Please note that all values here are machine-learned estimates of the indicated method's results, not actual calculations or measurements. Some random noise has been added.

For reference, the surrogate DFT-HSE06 trap binding energy (last interstitial only, all species neutral, positive if trapped) for the Fe_i defect trapped by a single In2V defect in diamond-cubic Ge (Fd-3m) is 2.0 eV.
Note on the Sr<sub>Ge</sub>-Hf<sub>i</sub> complex in zinc-blende Si<sub>0.5</sub>Ge<sub>0.5</sub> (an ordered alloy): pairing energy (neutral pair from neutral constituents, energy cost of separating the pair) with surrogate DFT-HSE06 is 2.8 eV.
Based on surrogate DFT-HSE06, the binding energy of the complex (neutral pair from neutral constituents, energy released on pairing) for the Ta–Ta complex (Ta(i)–Ta(Si)) in Si-I is estimated at 2.1 eV.
As for the cobalt–vacancy complex (Co$_{\mathrm{i}}$–V$_{\mathrm{Ge}}$) in Ge, the binding energy (positive if they attract) (between neutral defects) with surrogate DFT-HSE06 comes out at about 3.1 eV.
Question: For Mg on Si's site next to interstitial Li in diamond cubic Si (Fd-3m), what is the binding energy for neutral pair from neutral constituents (positive means attraction) in surrogate DFT-HSE06? Answer: 1.3 eV.
In the case of carbon in an interstitial position complexed with ruthenium in an interstitial position in diamond-cubic germanium, the E$_b$ (neutral defects, energy cost of separating the pair) from surrogate DFT-HSE06 is 1.4 eV.
The entry for a dopant-vacancy complex of composition PInV in diamond cubic Si records the surrogate DFT-HSE06 total binding energy (neutral cluster relative to all its separate neutral parts, positive if bound) as 3.5 eV.
Surrogate DFT-HSE06 cumulative binding energy for the Se2CV cluster in diamond-cubic Ge (Fd-3m) (remark: all defects neutral): about 4.8 eV.
Within surrogate DFT-HSE06, the E_bind for neutral pair from neutral constituents (isolated defects minus complex) for a complex of Ni at a substitutional site and N at a substitutional site in Ge comes to 1.4 eV.
For a $\mathrm{Li_{Si}}$-$\mathrm{Zr_{i}}$ pair in zinc blende Si$_{0.5}$Ge$_{0.5}$ (ordered alloy phase), the E$_{bind}$ for neutral pair from neutral constituents (energy released on pairing) at the surrogate DFT-HSE06 level of theory is 2.5 eV.
Evaluating the complex binding energy (isolated defects minus complex) for neutral defects for F on Ge's site next to interstitial Ag in diamond-cubic Ge (Fd-3m) with surrogate DFT-HSE06 gives 2.38 eV.
If you need the association energy (energy cost of separating the pair) for neutral defects for Bi on Si's site next to Mo on Si's site in diamond cubic Si (Fd-3m), surrogate DFT-HSE06 gives 1.41 eV.
Result for the sodium interstitial bound to a monovacancy with four Sn substituted in its first shell in Ge, surrogate DFT-HSE06 level, incremental binding energy (separate cluster and interstitial minus the combined complex, all neutral): 0.6 eV.
With exchange and correlation described by surrogate DFT-HSE06, the interstitial detachment energy (cost of moving the added interstitial far from the cluster, all species neutral) for the copper interstitial held at the dopant-decorated vacancy Sb2V in diamond-cubic Ge (Fd-3m) is about 2.87 eV.
Here the total association energy (energy released when the vacancy and all dopants come together, all species neutral) for a complex of one vacancy and two Sb on adjoining lattice sites in germanium is given by surrogate DFT-HSE06 as 3.0 eV.
